| Formula | Space group | System | Theory | Remark | Result |
|---|---|---|---|---|---|
| Zr6ZnSb | Fm-3m | - | ML-hybrid DFT (HSE06) | - | predicted band gap 0.0 eV |
| amorphous Sn51Pb36Zn13 oxide | - | - | ML-DFT (r2SCAN) | a learned potential made the glass | static dielectric constant 17 |
| Mn2Tl3As2 | I4/mmm | - | ML-DFT (r2SCAN) | - | plasma frequency 3.3 eV |
| monoclinic Rh<sub>6</sub>F<sub>5</sub> (rhodium fluoride) | C2/c | Rh–F exchange defect, charge: 0 | ML-DFT (r2SCAN) | - | energy to exchange two nearby atoms 1.7 eV |
| amorphous SiO<sub>2</sub>/HfO<sub>2</sub> interface modified by an oxide layer of 75 at.% Tc and 25 at.% Ta on a cation basis | - | - | ML-DFT (r2SCAN) | a learned potential made the glass; this method failed a lab check; the HfO2 is largely crystalline | threshold shift -0.20 V |
| HfSiS/MoTe<sub>2</sub> monolayer | - | - | ML-r2SCAN+rVV10 with HSE06 band edges | this method failed a lab check | electron barrier 1.0 eV |
| tetragonal YOs<sub>2</sub>Si<sub>2</sub> (yttrium osmium silicide) | I4/mmm | - | ML-r2SCAN+rVV10 | - | shear modulus 94 GPa |
| triclinic FrCs<sub>2</sub>K<sub>3</sub>Al<sub>6</sub>Cl<sub>24</sub> | P1 | - | ML-r2SCAN+rVV10 | - | predicted band gap 5.8 eV |
| amorphous Y<sub>0.57</sub>Hf<sub>0.43</sub>O<sub>x</sub>N<sub>y</sub> (N/(N+O) = 0.26) | - | - | ML-r2SCAN with HSE06's shift | a learned potential made the glass; this method failed a lab check | predicted Tauc gap 3.7 eV |
| amorphous Zn<sub>0.58</sub>Li<sub>0.21</sub>Sn<sub>0.13</sub>Ga<sub>0.08</sub>O<sub>1.065</sub> | - | - | ML-DFT (r2SCAN) | a learned potential made the glass | static dielectric constant 12 |
| orthorhombic Ti<sub>3</sub>InN (titanium indium nitride) | Cmcm | neutral nitrogen vacancy (VN), nitrogen-rich environment | ML-DFT (r2SCAN) | - | formation energy 4.9 eV |
| amorphous Si94Sc6 oxynitride with 15% N | - | - | ML-DFT (r2SCAN) | a learned potential made the glass | predicted gap with tail states 3.7 eV |
| monoclinic Na<sub>4</sub>Mn<sub>5</sub>O<sub>12</sub> (sodium manganese oxide) | C2 | - | ML-DFT (r2SCAN) | - | mean linear thermal expansion at 300 K 10 ppm/K |
| triclinic V<sub>7</sub>Cu<sub>7</sub>Ge<sub>7</sub>BPd | P-1 | - | ML-hybrid DFT (HSE06) | - | predicted band gap 0.0 eV |
| rhombohedral La<sub>7</sub>SbO<sub>12</sub> | R-3 | - | ML-r2SCAN+rVV10 | - | bulk modulus 115 GPa |
| orthorhombic Sc-In-Ga compound Sc<sub>5</sub>In<sub>2</sub>Ga<sub>2</sub> | Cmce | - | ML-DFT (r2SCAN) | - | formation energy -0.6 eV per atom |